{"formula": "monoclinic Ce2MnSe4", "sg": "C2", "xc": "ML-r2SCAN+rVV10", "remark": "without LO-TO splitting", "highest Γ-point phonon frequency [1/cm]": 222}
{"formula": "trigonal As2LaMnZn", "sg": "P3m1", "xc": "ML-r2SCAN", "remark": "without LO-TO splitting", "highest Γ-point phonon frequency [1/cm]": 217}
{"formula": "orthorhombic GaLiSSe", "sg": "I212121", "xc": "ML-r2SCAN", "remark": "without LO-TO splitting", "highest Γ-point phonon frequency [1/cm]": 382}
{"formula": "monoclinic Ba2O6OsPr", "sg": "C2/m", "xc": "ML-r2SCANh", "remark": "without LO-TO splitting", "highest Γ-point phonon frequency [1/cm]": 786}
{"formula": "KSnO3", "sg": "P-1", "xc": "ML-r2SCAN+rVV10", "remark": "without LO-TO splitting", "highest Γ-point phonon frequency [1/cm]": 821}
{"formula": "Ba2IrO4", "sg": "P21/c", "xc": "ML-r2SCAN", "remark": "without LO-TO splitting", "highest Γ-point phonon frequency [1/cm]": 720}
{"formula": "Ba4SrTe5", "sg": "R-3m", "xc": "ML-r2SCAN+rVV10", "remark": "without LO-TO splitting", "highest Γ-point phonon frequency [1/cm]": 145}
{"formula": "tetragonal Y2O2Se (yttrium oxyselenide)", "sg": "I4/mmm", "xc": "ML-r2SCAN", "remark": "without LO-TO splitting", "highest Γ-point phonon frequency [1/cm]": 532}
{"formula": "monoclinic O3PbY", "sg": "P21/c", "xc": "ML-r2SCAN+U", "remark": "without LO-TO splitting", "highest Γ-point phonon frequency [1/cm]": 573}
{"formula": "tetragonal GeNa12O16S2Si", "sg": "I41/amd", "xc": "ML-r2SCAN", "remark": "without LO-TO splitting", "highest Γ-point phonon frequency [1/cm]": 1074}
{"formula": "orthorhombic GaHgSe3Tl", "sg": "C2221", "xc": "ML-HSE06", "remark": "without LO-TO splitting", "highest Γ-point phonon frequency [1/cm]": 263}
{"formula": "orthorhombic AsSbSi", "sg": "Pbam", "xc": "ML-r2SCAN", "remark": "without LO-TO splitting", "highest Γ-point phonon frequency [1/cm]": 426}